{"formula": "Al2ZnPd2", "sg": "P4/mbm", "xc": "ML-r2SCAN", "interband ε2 (5 eV)": 6.18}
{"formula": "Nb4SiSbIrO", "sg": "P6/mmm", "xc": "ML-r2SCAN", "interband ε2 (5 eV)": 10.2}
{"formula": "NpMg2HfTe12", "sg": "R3m", "xc": "ML-r2SCAN+rVV10", "interband ε2 (5 eV)": 7.44}
{"formula": "InPtRhTi", "sg": "I-4m2", "xc": "ML-r2SCAN", "interband ε2 (5 eV)": 8.8}
{"formula": "Ba2PtCu4Ge3", "sg": "P-4m2", "xc": "ML-r2SCAN", "interband ε2 (5 eV)": 6.55}
{"formula": "ScW5", "sg": "C2/m", "xc": "ML-r2SCAN", "interband ε2 (5 eV)": 18.5}
{"formula": "Au2InZn3Al", "sg": "P6_3/m", "xc": "ML-r2SCAN", "interband ε2 (5 eV)": 3.04}
{"formula": "Mn4BaB4", "sg": "P4_2/n", "xc": "ML-r2SCAN", "interband ε2 (5 eV)": 8.29}
{"formula": "HfSnO2", "sg": "Fm-3m", "xc": "ML-r2SCAN+U", "interband ε2 (5 eV)": 2.54}
{"formula": "Ca2MgGa2", "sg": "C2/m", "xc": "ML-r2SCAN", "interband ε2 (5 eV)": 4.85}
{"formula": "Ir2InZnCa4", "sg": "P2_1/m", "xc": "ML-r2SCAN", "interband ε2 (5 eV)": 4.19}
{"formula": "Ga3CuMg4", "sg": "P4/mmm", "xc": "ML-r2SCAN", "interband ε2 (5 eV)": 2.51}
{"formula": "AuRh3La4", "sg": "Pmm2", "xc": "ML-r2SCAN", "interband ε2 (5 eV)": 7.53}
{"formula": "Sr6Ga4Sb2Rh", "sg": "P-3m1", "xc": "ML-r2SCAN+rVV10", "interband ε2 (5 eV)": 6.01}
{"formula": "Bi3In7", "sg": "Cmmm", "xc": "ML-r2SCAN+rVV10", "interband ε2 (5 eV)": 2.14}
{"formula": "Y2IrAu", "sg": "Cmcm", "xc": "ML-r2SCAN", "interband ε2 (5 eV)": 7.33}
{"formula": "Sn2MnMg", "sg": "P4/mmm", "xc": "ML-r2SCAN", "interband ε2 (5 eV)": 5.45}
{"formula": "Cr2Rh3Cu", "sg": "P4/mmm", "xc": "ML-r2SCAN", "interband ε2 (5 eV)": 7.30}
{"formula": "Mg3Ba", "sg": "Cmcm", "xc": "ML-r2SCAN", "interband ε2 (5 eV)": 1.55}
{"formula": "Ga2PtIn6", "sg": "P-62m", "xc": "ML-r2SCAN", "interband ε2 (5 eV)": 2.85}
{"formula": "Ba5LaSi2Ge4Pd10", "sg": "I-4m2", "xc": "ML-r2SCAN", "interband ε2 (5 eV)": 6.03}
{"formula": "W2NbZn", "sg": "P-3", "xc": "ML-r2SCAN", "interband ε2 (5 eV)": 16.2}
{"formula": "AgNiMg2", "sg": "P4/mmm", "xc": "ML-r2SCAN", "interband ε2 (5 eV)": 3.02}
{"formula": "HoTm2TeS2", "sg": "Fm-3m", "xc": "ML-r2SCAN", "interband ε2 (5 eV)": 5.57}
{"formula": "RhBi7Co4Tb20", "sg": "P1", "xc": "ML-r2SCAN", "interband ε2 (5 eV)": 8.5}
{"formula": "CaLa3In3Te3Pd18", "sg": "P21/c", "xc": "ML-r2SCAN", "interband ε2 (5 eV)": 6.67}
{"formula": "Ta4Y8P6Se9S2", "sg": "P-4m2", "xc": "ML-r2SCAN", "interband ε2 (5 eV)": 9.7}
{"formula": "ZrAl2Sc4", "sg": "Cmmm", "xc": "ML-r2SCAN", "interband ε2 (5 eV)": 6.36}
{"formula": "Ba14Zn2Cu8Ge32Pd21Au3", "sg": "Pmmm", "xc": "ML-r2SCAN", "interband ε2 (5 eV)": 6.61}
{"formula": "Pd4Ni2Hf3Sr3", "sg": "I-4", "xc": "ML-r2SCAN", "interband ε2 (5 eV)": 6.43}
{"formula": "W4Cu2Ta3", "sg": "C2/m", "xc": "ML-r2SCAN", "interband ε2 (5 eV)": 16.6}
{"formula": "Ga2InLa3", "sg": "P4/mmm", "xc": "ML-r2SCAN", "interband ε2 (5 eV)": 6.29}